Calculated results with some random noise added

Compound, Space group, Case, Method, Remark, Result
3C-SiC, -, complex of Al on the Si sublattice and the Al-on-Si substitution at nearest-neighbour separation, approximate HSE06, -, position of the -1/-2 level above the VBM 0.64 eV
baddeleyite-type HfO2, -, Zr on Hf's site next to a vacancy of Hf, approximate HSE06, the host may rearrange around Zr_Hf–v_Hf(-1); Zr_Hf–v_Hf(-4) may not be converged, transition level below conduction band (-1/-4) 4.19 eV
diamond cubic Si, Fd-3m, C on Si's site next to Ga on Si's site, approximate HSE06, -, fixed-charge binding energy (q = -1) 0.66 eV
monoclinic ZrO2, P21/c, C_O-Cl_O complex, approximate HSE06, the host may rearrange around C_O–Cl_O(+7); C_O–Cl_O(+7) may not be converged; a level of C_O–Cl_O may be missing, thermodynamic +7/+4 level above the valence band 2.3 eV
wurtzite GaN, P63mc, one Fe atom in place of a host Ga atom next to a vacancy left by a missing N atom, approximate HSE06, -, transition level above valence band (+1/0) 1.62 eV
"Hf0.5Zr0.5O2 in hafnia's polar orthorhombic form, with Hf and Zr in alternate (001) planes", -, one Al atom in place of a host Hf atom next to the Y_Zr substitutional defect, approximate HSE06, the host may rearrange around Al_Hf–Y_Zr(0), binding energy (positive if they attract) (Al_Hf(0) + Y_Zr(0) → Al_Hf–Y_Zr(0)) 1.05 eV